Provenance: each value below was estimated by a machine-learned model emulating the named method, and none was calculated or measured. Some random noise has been added.

The entry for a defect pair of interstitial Pd and interstitial H in cubic diamond (carbon) records the ML-estimated DFT-HSE06 E_bind for neutral defects (energy cost of separating the pair) as about 2.84 eV.
For the thallium(0001)/tantalum disilicide (10-11) (C40 structure) interface with a sheet density of 3.4e14 S atoms per cm² (remark: this method has passed no lab check, and failed one on pairs that react), the ML-estimated r2SCAN+rVV10 relaxed work of adhesion is about 1.0 J/m2.
The ML-estimated DFT-HSE06 result for the E_bind for neutral pair from neutral constituents (energy released on pairing) of the phosphorus-vacancy pair (PCd–VCd) in CdTe is 1.8 eV.
The value we adopt for the ML-estimated DFT-HSE06 incremental binding energy (separate cluster and interstitial minus the combined complex, all neutral) of the C4V cluster in diamond-cubic Ge (No. 227) with the Mo interstitial attached is 4.2 eV.
Applied to Re on Zn's site next to Si on S's site in zinc-blende ZnS (F-43m), ML-estimated DFT-HSE06 gives the association energy for neutral defects (energy cost of separating the pair) as 4.47 eV.
ML-estimated DFT-HSE06 E$_b$ (neutral defects, > 0 is attractive) for Ba on Si's site next to interstitial H in zinc-blende SiGe (F-43m, an ordered alloy): 2.24 eV.
In the case of the rhodium(111)/lithium fluoride (001) (rock salt structure) boundary decorated with an amount of S equivalent to 1/2 ML (remark: not checked against measurements), the relaxed work of separation (impurity left on the energetically preferred surface) from ML-estimated DFT-r2SCAN is 0.04 J/m2.
Going by ML-estimated DFT-r2SCAN, the relaxed work of separation (impurity left on the energetically preferred surface) for molybdenum(110) in contact with Ti-terminated lead titanate (100) (tetragonal perovskite structure) across an interface containing an amount of C equivalent to 0.44 ML (remark: not checked against measurements) should be about 0.8 J/m2.
The short answer is that the ML-estimated DFT-r2SCAN relaxed adhesion energy (work per area to split the interface, minimized over which surface keeps the impurity) for the interface between nickel(001) and Ta-terminated tantalum nitride (0001) (ε-TaN structure) containing 0.33 ML of F (remark: not checked against measurements) is 2.4 J/m2.
The ML-estimated DFT-HSE06 number for the attachment energy (one extra neutral interstitial joining a neutral cluster, positive if bound) of the Sb2V complex in diamond cubic Si (Fd-3m) with Cl at an interstitial site attached is about 3.30 eV.
Next is B occupying one Si site located at the silicon(100)/ZrNi2Si2 boundary (remark: an idealized interface), where ML-estimated DFT-r2SCAN puts the interface segregation energy at about -0.63 eV.
In this work, the binding energy of the complex for neutral pair from neutral constituents (energy released on pairing) for the complex formed by a hydrogen dopant on an oxygen site and a ruthenium interstitial (H_O–Ru_i) in cuprite cuprous oxide at the ML-estimated DFT-HSE06 level is 2.2 eV.
Applied to an overlayer of lithium(110) on dimolybdenum carbide (111) (ζ-Fe2N structure) with 3.1e14 S atoms per square centimetre at the buried interface (remark: this method has passed no lab check, and failed one on pairs that react), ML-estimated r2SCAN+rVV10 gives the work of separation (relaxed, with the impurity staying on whichever surface gives the lower energy) as 2.28 J/m2.
